CuZn(110) on top of lead fluoride (111) (fluorite structure) / ML-r2SCAN+rVV10 (remark: this method failed a lab check) / interfacial work of separation: 0.6 J m⁻²
palladium(111) on top of N-ended ditantalum nitride ($\bar{1}$2$\bar{1}$1) (ε-Fe2N structure) / ML-r2SCAN+rVV10 (remark: this method failed a lab check) / interfacial work of separation: 3.9 J m⁻²
RuAl(110) on Sc-ended ScB2(11−21) (aluminium diboride structure) / ML-r2SCAN+rVV10 (remark: this method failed a lab check) / interfacial work of separation: 2.8 J m⁻²
potassium(110) on top of molybdenum monoboride (110) (α-MoB structure) / ML-r2SCAN+rVV10 (remark: this method failed a lab check) / interfacial work of separation: 1.2 J m⁻²
tantalum(110) on top of silicon nitride (10$\bar{1}$0) (α-silicon nitride structure) / ML-r2SCAN+rVV10 (remark: this method failed a lab check) / interfacial work of separation: 3.6 J m⁻²
CuAu(101) on top of copper aluminum oxide (01$\bar{1}$2) (delafossite structure) / ML-r2SCAN+rVV10 (remark: this method failed a lab check) / interfacial work of separation: 1.0 J m⁻²
CoAl(110) on TiO2(100) (rutile structure) / ML-r2SCAN+rVV10 (remark: this method failed a lab check) / interfacial work of separation: 1.1 J m⁻²
nickel(111) on top of yttrium orthoaluminate (010) (orthorhombic perovskite structure) / ML-r2SCAN+rVV10 (remark: this method failed a lab check) / interfacial work of separation: 2.1 J m⁻²
nickel(111) on top of titanium carbide (001) (rock salt structure) / ML-r2SCAN+rVV10 (remark: this method failed a lab check) / interfacial work of separation: 3.4 J m⁻²
iridium(111) on top of Zr-ended zirconium diboride (0001) (aluminium diboride structure) / ML-r2SCAN+rVV10 (remark: this method failed a lab check) / interfacial work of separation: 6.1 J m⁻²
cobalt(0001) on top of magnesium gallate (001) (spinel structure) / ML-r2SCAN+rVV10 (remark: this method failed a lab check) / interfacial work of separation: 1.0 J m⁻²
Sr(001) on Ti-ended PbTiO3(100) (tetragonal perovskite structure) / ML-r2SCAN+rVV10 (remark: this method failed a lab check) / interfacial work of separation: 1.8 J m⁻²